Values estimated by a neural network (not simulated directly).

YGa2 (10-11) (P6/mmm) with a Sb2Te (0001) (P-3m1) overlayer; ML-r2SCAN+rVV10 (remark: this method failed a lab check); work per unit area to separate the interface into two free surfaces 0.95 J/m2
zinc silicate (21-31) (R-3) with a palladium monosilicide (111) (Pnma) overlayer; ML-r2SCAN+rVV10 (remark: this method failed a lab check); work per unit area to separate the interface into two free surfaces 1.68 J/m2
P-4m2 Si3Ge(110) [diamond structure (100)] on Fm-3m RbI(100); ML-r2SCAN+rVV10 (remark: this method failed a lab check); work per unit area to separate the interface into two free surfaces 0.30 J/m2
P4/nmm PrOCl(001) on P63/mmc WSe2(0001); ML-r2SCAN+rVV10 (remark: this method failed a lab check); work per unit area to separate the interface into two free surfaces 0.25 J/m2
SrNiF6 (11-20) (R-3m) with a molybdenum disulfide (0001) (R3m) overlayer; ML-r2SCAN+rVV10 (remark: this method failed a lab check); work per unit area to separate the interface into two free surfaces 0.35 J/m2
zinc chloride (010) (Pna2_1) with a LaMg (110) (Pm-3m) overlayer; ML-r2SCAN+rVV10 (remark: this method failed a lab check); work per unit area to separate the interface into two free surfaces 1.69 J/m2
neodymium(III) sulfide (101) (Pnma) with a calcium fluoride (110) (Fm-3m) overlayer, lattice match 2; ML-r2SCAN+rVV10 (remark: this method failed a lab check); work per unit area to separate the interface into two free surfaces 0.76 J/m2
Amm2 BaTiO3(100) on P-62m TaN(11-20); ML-r2SCAN+rVV10 (remark: this method failed a lab check); work per unit area to separate the interface into two free surfaces 1.42 J/m2
SrN2O6 (111) (Pa-3) with a trititanium aluminide (0001) (P6_3/mmc) overlayer; ML-r2SCAN+rVV10 (remark: this method failed a lab check); work per unit area to separate the interface into two free surfaces 5.77 J/m2
titanium nickel tin (110) (F-43m) with a SrSi6N8 (010) (Imm2) overlayer, lattice match 2; ML-r2SCAN+rVV10 (remark: this method failed a lab check); work per unit area to separate the interface into two free surfaces 2.58 J/m2
Sr3SnO (100) (Pm-3m) with a calcium tungstate (001) (I4_1/a) overlayer; ML-r2SCAN+rVV10 (remark: this method failed a lab check); work per unit area to separate the interface into two free surfaces 1.05 J/m2
Zr2N2S (0001) (P6_3/mmc) with a VNi3 (001) (I4/mmm) overlayer; ML-r2SCAN+rVV10 (remark: this method failed a lab check); work per unit area to separate the interface into two free surfaces 3.09 J/m2